These calculated values have been blurred a little, so none is exact

According to approximate r2SCAN, Co on interstitial sites [+1] in SiC (F-43m) (3C, unpaired electrons: 2) has a migration barrier (in all three dimensions) of 2.1 eV.
At the approximate HSE06 level, the nearest-neighbour pair of one H atom in an interstitial position and C at a site normally held by O in monoclinic HfO2 (P21/c) shows an energy of the +3/+1 transition above the valence band top of 2.4 eV.
At the approximate r2SCAN level, O substituting N and migrating via a N vacancy carrying total charge +2 in β-Si3N4 (remark: At the highest saddle the closed shell isn't the lowest electronic state) shows a migration energy (along [0 0 1]) of 5.39 eV.
According to approximate HSE06, a nearest-neighbor pair of scandium at a hafnium site and a lanthanum atom occupying a zirconium site in HfZrO4 (Pc) (an ordered alloy) (remark: the host may rearrange around La_Zr–Sc_Hf(+1); the host may rearrange around La_Zr(+1)) has a binding energy (positive if they attract) (La_Zr(+1) + Sc_Hf(0) → La_Zr–Sc_Hf(+1)) of 1.27 eV.